Properties predicted by machine learning for possibly hypothetical materials (not simulated directly).

## Rb$_2$PtI$_2$Br$_4$ [I4/mmm]
ML-r2SCAN+rVV10 results
m$_h$*: 1.2 m_0

## C2H10O4AgN2 [P21/c]
ML-r2SCAN+rVV10 results
m$_h$*: 3.2 m_0